ML-r2SCAN meta-GGA gives amorphous La–Y–Zr–O (18.1 at.% La, 13.5 at.% Y, 6.9 at.% Zr and 61.4 at.% O) (remark: a learned potential made the glass) an ε(0) of 23.
ML-r2SCAN meta-GGA predicts that amorphous Ta–Sc–Si–O (21.5 at.% Ta, 5.5 at.% Sc, 3.7 at.% Si and 69.3 at.% O) (remark: a learned potential made the glass) has an ε(0) of 16.
ML-r2SCAN meta-GGA predicts that amorphous Si–Al–B–Li–O (24.2 at.% Si, 5.1 at.% Al, 4.3 at.% B, 2.5 at.% Li and 63.8 at.% O) (remark: a learned potential made the glass) has an ε(0) of 4.4.
ML-r2SCAN meta-GGA predicts that amorphous Hf–Y–Bi–O (28.8 at.% Hf, 2.7 at.% Y, 2.7 at.% Bi and 65.8 at.% O) (remark: a learned potential made the glass) has an ε(0) of 20.
ML-r2SCAN meta-GGA gives amorphous GeTeSe (atomic ratio Ge:Te:Se = 20:27:53) (remark: a learned potential made the glass) an ε(0) of 13.
ML-r2SCAN meta-GGA predicts that amorphous Ta–Y–O (24.7 at.% Ta, 5.4 at.% Y and 69.9 at.% O) (remark: a learned potential made the glass) has an ε(0) of 19.
ML-r2SCAN meta-GGA predicts that amorphous Ti–Nb–Ta–Hf–O (11.7 at.% Ti, 8.3 at.% Nb, 6.5 at.% Ta, 4.3 at.% Hf and 69.1 at.% O) (remark: a learned potential made the glass) has an ε(0) of 23.
ML-r2SCAN meta-GGA gives amorphous Zn–In–Si–O (27.5 at.% Zn, 11.1 at.% In, 5.8 at.% Si and 55.7 at.% O) (remark: a learned potential made the glass) an ε(0) of 12.
ML-r2SCAN meta-GGA predicts that amorphous GeAsSe (atomic ratio Ge:As:Se = 49:23:28) (remark: a learned potential made the glass) has an ε(0) of 21.
ML-r2SCAN meta-GGA gives amorphous Hf51Si28Al21 oxide (remark: a learned potential made the glass) an ε(0) of 11.
ML-r2SCAN meta-GGA predicts that amorphous Te–Pb–Ba–O (25.7 at.% Te, 7.8 at.% Pb, 3.7 at.% Ba and 62.8 at.% O) (remark: a learned potential made the glass) has an ε(0) of 21.
ML-r2SCAN meta-GGA predicts that amorphous W–La–O–N (18.1 at.% W, 16.7 at.% La, 36.5 at.% O and 28.7 at.% N) (remark: a learned potential made the glass) has an ε(0) of 21.